Calculated results with some random noise added

Within approximate HSE06, the B_Si-Si_i complex in c-Si is found to have a +1/-1 level relative to the VBM of 0.58 eV.
A nearest-neighbor pair of an O atom occupying a N site and Li at a Ga site in wurtzite GaN was studied in approximate HSE06, where its 0/-1 level, VBM-referenced equals 0.95 eV.
The nearest-neighbour configuration of Zr occupying one Si site and one Li atom in an interstitial position in alpha-quartz SiO2 [P3221] was studied in approximate HSE06, where its ε(+1/0) − E_V equals 6.18 eV.
Within approximate HSE06, the Hf_Y-O_i pair in C-type Y2O3 is found to have a thermodynamic charge transition level (+2/+1) from the valence band of 0.32 eV.
Within approximate HSE06, an O_i interstitial in 4H-SiC [P63mc] is found to have a location of ε(0/-2) above the valence band edge of 2.05 eV.
Within approximate HSE06, a nearest-neighbor pair of a N_i interstitial and titanium substituting for hafnium in monoclinic HfO2 (remark: Ti_Hf–N_i(+5) may not be converged; Ti_Hf–N_i can rearrange into a lower defect) is found to have a thermodynamic charge transition level (+5/+3) from the valence band of 1.2 eV.
Within approximate HSE06, the Si_Hf-V_O pair in HfSiO4 [I41/amd] is found to have a 0/-1 level relative to the VBM of 5.46 eV.